Estimated by a model fitted to DFT

* orthorhombic MgTi₂O₅(001) grown on cubic ZnTe(110): ML-estimated r2SCAN+rVV10 work of separation per unit area 0.42 J m⁻²